Surrogate-model predictions

thorium(110) [Fm3̄m]/zinc hexafluorostannate (112̄0) [R3̄] junction; estimated r²SCAN+rVV10 (remark: this method failed a lab check: work of separation); W_sep: 3.6 J m-2
titanium nitride (100) [Fm3̄m]/magnesium(101̄0) [P6₃/mmc] junction; estimated r²SCAN+rVV10; W_sep: 1.1 J m-2
AlGaN₂(100) [Pmc2₁] [wurtzite (11-20)]/tantalum pentoxide (100) [C2/c] junction; estimated r²SCAN+rVV10; W_sep: 2.7 J m-2
dizirconium silicide (101) [I4/mcm]/zirconium diselenide (0001) [P3̄m1] junction; estimated r²SCAN+rVV10 (remark: this method failed a lab check: work of separation); W_sep: 1.5 J m-2
Pm-3m Ti3AlC(100) on P63/mmc Ru(0001); estimated r²SCAN+rVV10; W_sep: 4.6 J m-2
carbon(111) [Fd3̄m]/Ba₃In₂O₆(001) [I4/mmm] junction; estimated r²SCAN+rVV10; W_sep: 0.8 J m-2
P63/mmc Zn(0001) on R-3m NaInSe2(01-12); estimated r²SCAN+rVV10 (remark: this method failed a lab check: work of separation); W_sep: 0.3 J m-2
PdHg(101) [P4/mmm]/barium telluride (100) [Fm3̄m] junction; estimated r²SCAN+rVV10 (remark: this method failed a lab check: work of separation); W_sep: 0.9 J m-2
Pt₂Si₃(0001) [P6₃/mmc]/neodymium oxide (0001) [P3̄m1] junction; estimated r²SCAN+rVV10 (remark: this method failed a lab check: work of separation); W_sep: 2 J m-2
Pm-3m Sr3SnO(110) on Pnma Ni2Si(100); estimated r²SCAN+rVV10; W_sep: 1.8 J m-2
cadmium(0001)/fluorite-type strontium fluoride (111) stack; estimated r²SCAN+rVV10 (remark: this method failed a lab check: a work of adhesion's change between two substrates); W_sep: 0.3 J m-2
tellurium trioxide (112̄0) [R3̄c]/manganese dioxide (100) [P4₂/mnm] junction; estimated r²SCAN+rVV10; W_sep: 2.6 J m-2